compound & symmetry & method & formation energy [eV/atom] \\
\hline
AgIr$_4$Te$_8$ & F-43m, no. 216 & ML-r2SCAN+rVV10 & -0.20 \\
Bi$_2$O$_6$SrTh & R32, no. 155 & ML-r2SCAN & -2.42 \\
BiLaSb & P4/nmm, no. 129 & ML-r2SCAN+rVV10 & -0.97 \\
As$_2$CuMg$_2$O$_8$ & P2$_1$/c, no. 14 & ML-r2SCAN+rVV10 & -1.91 \\
Al$_5$Hf$_4$La$_6$ & Cmm2, no. 35 & ML-r2SCAN & -0.24 \\
As$_4$B$_5$Ga & I-4, no. 82 & ML-r2SCAN & 0.01 \\
Ca$_3$In$_8$Li$_3$ & Immm, no. 71 & ML-r2SCAN+rVV10 & -0.46 \\
LaCu2SiPb & P-3m1 & ML-r2SCAN & -0.38 \\
GaMgPdPt & F-43m, no. 216 & ML-r2SCAN & -0.76 \\
tin hafnium telluride (SnHfTe₂) & Pm, No. 6 & ML-r2SCAN+rVV10 & -0.61 \\
AgCoHfRh & P4mm, no. 99 & ML-r2SCAN & -0.33 \\
Bi$_7$RhS$_{11}$Te$_7$ & C2/m, no. 12 & ML-r2SCAN+rVV10 & -0.30 \\
Hf$_5$PdRu$_4$ & P4/mmm, no. 123 & ML-r2SCAN & -0.81 \\
Ba3Ru2OsO9 & R-3m & ML-r2SCAN & -2.03 \\
Hf$_5$La$_{15}$Sc$_{12}$ & P4mm, no. 99 & ML-r2SCAN & 0.07 \\
AlInN$_2$Ti$_4$ & P-3m1, no. 164 & ML-r2SCAN & -1.22 \\
CoOSr$_3$ & Pnma, no. 62 & ML-r2SCAN & -0.98 \\
AlF$_6$LiSr & P4bm, no. 100 & ML-optB86b-vdW & -3.69 \\
Cl$_8$Na$_6$V & Fm-3m, no. 225 & ML-r2SCAN+U & -2.00 \\
La$_4$N$_2$O & R-3m, no. 166 & ML-r2SCAN & -1.75 \\
Mg3B2As2N2 & Ibam & ML-r2SCAN & -0.74 \\
Cs$_2$GdS$_4$Sc & P-3m1, no. 164 & ML-r2SCAN+rVV10 & -2.08 \\
GaB4As5 & I-4 & ML-r2SCAN & -0.08 \\
SnTa2S7 & C2/m & ML-r2SCAN+rVV10 & -0.84 \\
Sr3La & P63/mmc & ML-r2SCAN & 0.08 \\
Ta16H24CoN2O14Ti2 & P-1 & ML-r2SCAN+rVV10 & -1.27 \\
FeHfMnN$_3$ & Pnma, no. 62 & ML-r2SCAN & -0.89 \\
Au$_2$Co$_2$IrSc$_9$ & Cmce, no. 64 & ML-r2SCAN & -0.52 \\
C$_4$H$_{12}$N$_2$O$_{10}$S$_2$Sc$_2$ & P2$_1$/c, no. 14 & ML-r2SCAN+rVV10 & -1.21 \\
F$_8$Ga$_3$Rb & P-1, no. 2 & ML-r2SCAN+rVV10 & -2.79 \\
GeO & R3m, no. 160 & ML-r2SCAN+rVV10 & -1.11 \\
CaDyZn$_{17}$ & R3m, no. 160 & ML-r2SCAN & -0.24 \\